Surrogate-model predictions

## wurtzite AlN, Fe on Al's site next to interstitial N
ML-estimated HSE06 results
pair binding energy (Fe_Al(-1) + N_i(-3) → Fe_Al–N_i(-4)): -0.54 eV

## 4H-SiC (P63mc), sulfur at a silicon site next to substitutional selenium on the carbon sublattice
surrogate HSE06 results
equilibrium binding energy at mid-gap: 0.3 eV

## θ-Al2O3, complex of a single I atom replacing O and Zr occupying one Al site at nearest-neighbour separation
ML-estimated HSE06 results
energy lowering upon pairing, I_O(0) + Zr_Al(-1) → I_O–Zr_Al(-1): 1.54 eV

## HfZrO4 (Pc), Li_Zr-P_Zr complex, an ordered alloy
ML-predicted HSE06 results
binding energy associated with Li_Zr(-3) + P_Zr(+1) → Li_Zr–P_Zr(-2): 1.11 eV

## monoclinic HfO2 (P21/c), Mg on Hf's site next to Mo on Hf's site
surrogate HSE06 results
binding energy (positive if they attract) (Mg_Hf(0) + Mo_Hf(+2) → Mg_Hf–Mo_Hf(+2)): 0.26 eV

## c-Si, Na_i defect immediately neighbouring the Cr_i defect
ML-estimated HSE06 results
association energy for Cr_i(+1) + Na_i(+1) → Cr_i–Na_i(+2): -0.18 eV

## hafnon, HfSiO4, Fe_i defect paired with Ge substituting for Si at nearest-neighbour distance
estimated HSE06 results
binding energy (positive if they attract) (Fermi level at the conduction band's bottom): -0.42 eV

## beta-Ga2O3 (C2/m), complex of iodine substituting for oxygen and rhenium replacing a gallium atom
surrogate HSE06 results
binding energy for I_O(+1) + Re_Ga(+2) → I_O–Re_Ga(+3): -0.92 eV